Surrogate-model predictions

According to ML-predicted HSE06, a K–Zn defect pair (K_{Zr}–Zn_{Zr}) in zircon (ZrSiO4) (remark: shallow levels aren't counted) has a transition level ε(2-/3-) measured from the VBM of 1.69 eV.
According to ML-estimated HSE06, a Be–Ti defect pair (Be_{Hf}–Ti_{Hf}) in monoclinic hafnium dioxide (P21/c, no. 14) (remark: shallow levels aren't counted) has a transition level ε(3-/4-) measured from the VBM of 5.64 eV.
According to ML-estimated HSE06, an In–Zn defect pair (In_{Al}–Zn_{Al}) in corundum (aluminium oxide) (remark: shallow levels aren't counted) has a transition level ε(0/-) measured from the VBM of 1.07 eV.
At the ML-predicted HSE06 level, Mn on Ga's site next to interstitial Mn in wurtzite GaN (P63mc) (remark: shallow levels aren't counted) shows a transition level ε(0/-) measured from the VBM of 2.85 eV.